ML-r2SCAN predicts that NiGa$_3$Te$_6$ (Pmc2$_1$, orthorhombic) has a spin polarization ratio at the Fermi level of 56 %.